Machine-learning estimates (not simulated directly).

crystal	symmetry	case	method	remark	result
potassium niobate/yttrium indium oxide heterostructure, strained to LaScO<sub>3</sub> (001)	-	-	an ML model of a dielectric-dependent hybrid+SOC	this method failed a lab check	hole barrier from the first layer into the second 0.16 eV
B<sub>2</sub>CoCr<sub>4</sub>Si (1 1 0)	I4/mcm, No. 140	-	ML-DFT-r2SCAN	-	surface energy 2.82 J/m2
amorphous Ta30Se70	-	-	ML-r2SCAN+rVV10	a learned potential made the glass	density 7.04 g/cm³
RbSmS<sub>2</sub> (10-14) with a rhodium monotelluride (10-10) overlayer	-	-	ML-r2SCAN+rVV10 with HSE06 band edges	this method failed a lab check; 4f levels left out	electron barrier 1.89 eV
amorphous P43W14Si43	-	-	ML-r2SCAN with HSE06's shift	a learned potential made the glass; this method failed a lab check	estimated Tauc gap 1.68 eV
amorphous Si40La28Al26Sr6 oxide	-	-	an ML model of a learned potential	-	density 3.85 g/cm³
non-crystalline Nb<sub>0.54</sub>Al<sub>0.46</sub>O<sub>2.04</sub>	-	-	ML-DFT-r2SCAN	a learned potential made the glass	static dielectric constant 14.9
AgO<sub>2</sub>Sc	P6<sub>3</sub>/mmc, No. 194	Sc interstitial (Sc<sub>i</sub>), in the growth regime where the defect forms most readily	ML-r2SCAN with HSE06 band edges	further charges may be stable	formation energy with Fermi level in mid gap 6.96 eV